Machine-learning estimates, not calculations

| Formula | Method | Remark | Work of separation [J/m²] |
|---|---|---|---|
| Pnma SrGd2O4(001) on Fm-3m CaO(100) | estimated r²SCAN+rVV10 | - | 1.04 |
| WB₂(0001)/YH₂(111) junction | estimated r²SCAN+rVV10 | - | 2.67 |
| Ni₃C(101̄4)/Ir(110) junction | estimated r²SCAN+rVV10 | - | 5.41 |
| AuZn(110)/cubic ZnS(100) junction | estimated r²SCAN+rVV10 | this method failed a lab check: work of separation | 1.08 |